# Values estimated by a neural network for real and hypothetical materials

Q: What does ML-r²SCAN with HSE06's shift give for amorphous Si75Zr25 oxynitride with 82% N (remark: a learned potential made the glass; this method failed a lab check)?
A: The predicted optical band gap E_g from the Tauc plot is 3.5 eV.

Task: estimate the ML-r²SCAN with HSE06's shift result for hafnium niobium oxide glass (Hf₀.₈₃Nb₀.₁₇O₂.₀₈₅) (remark: a learned potential made the glass; this method failed a lab check).
Answer: predicted optical band gap E_g from the Tauc plot 4.4 eV

Task: estimate the ML-r²SCAN with HSE06's shift result for amorphous Ga7Se79Te14 (remark: a learned potential made the glass; this method failed a lab check).
Answer: predicted optical band gap E_g from the Tauc plot 1.1 eV

Task: estimate the ML-r²SCAN with HSE06's shift result for amorphous P19As11Te70 (remark: a learned potential made the glass; this method failed a lab check).
Answer: predicted optical band gap E_g from the Tauc plot 0.6 eV